Surrogate-model predictions

[estimated HSE06] sapphire (Al2O3), Fe substituting for Al immediately neighbouring the Na interstitial: fixed-charge binding energy (q = 0) = 0.82 eV
[surrogate HSE06] c-Si, Na interstitial as a nearest neighbour of one Se atom in place of a host Si atom: pair binding energy (Se_Si(+1) + Na_i(+1) → Se_Si–Na_i(+2)) = -0.21 eV
[ML-HSE06] zinc-blende SiGe (space group F-43m), nearest-neighbor pair of a H atom at an interstitial site and Co substituting for Si, an ordered alloy: complex binding energy for total charge 0 = 1.02 eV
[estimated HSE06] tetragonal SrTiO3 (space group I4/mcm), In occupying one Sr site and an interstitial Be atom on neighbouring sites: Fermi-level-dependent binding energy at the host's own trapped hole's level = 0.21 eV
[ML-estimated HSE06] monoclinic HfO2, complex of a sodium atom at an interstitial site and interstitial sodium: complex binding energy with E_F at the host's own trapped hole's level = -0.11 eV
[ML-predicted HSE06] 3C-SiC, B on Si's site next to Ni on C's site: binding energy (positive if they attract) (B_Si(-1) + Ni_C(0) → B_Si–Ni_C(-1)) = 1.57 eV
[ML-HSE06] monoclinic ZrO2 (space group P21/c), F on O's site next to interstitial O: binding energy (positive if they attract) (F_O(+1) + O_i(+1) → F_O–O_i(+2)) = -0.15 eV
[ML-predicted HSE06] β-Ga2O3, Cr_i interstitial paired with a Cu_i interstitial: binding energy in the neutral charge state = 0.6 eV
[ML-estimated HSE06] wurtzite GaN (space group P63mc), complex of the Zn_Ga substitutional defect and Cd on the Ga sublattice at nearest-neighbour separation: energy lowering upon pairing, Cd_Ga(0) + Zn_Ga(-1) → Cd_Ga–Zn_Ga(-1) = 0.26 eV
[ML-HSE06] α-Ge, Te in place of one Ge atom paired with a Be atom at an interstitial site: binding energy with the Fermi level at the valence band's top = -0.21 eV
[ML-HSE06] Hf0.5Zr0.5O2 in hafnia's polar orthorhombic form, with Hf and Zr in alternate (001) planes, B at a site normally held by Zr and interstitial Cr side by side: binding energy evaluated at mid-gap = 2.14 eV
[surrogate HSE06] wurtzite ZnO, interstitial carbon beside a V_Zn vacancy: complex binding energy for total charge -1 = 3 eV
[estimated HSE06] A-La2O3, 1NN complex of the C_La substitutional defect with the O_i defect: binding energy (positive if they attract) (Fermi level at mid-gap) = 1.36 eV
[ML-predicted HSE06] zinc-blende GaAs, Cu on Ga's site next to interstitial Cl: binding energy for Cu_Ga(-2) + Cl_i(+1) → Cu_Ga–Cl_i(-1) = 1.13 eV
[surrogate HSE06] rock-salt MgO, Hf on the Mg site next to Sn substituting for Mg: binding energy in the neutral charge state = 0.82 eV
[ML-estimated HSE06] alpha-quartz SiO2 (space group P3221), silicon interstitial beside boron at a silicon site: binding energy (positive if they attract) (B_Si(-1) + Si_i(-1) → B_Si–Si_i(-2)) = -0.16 eV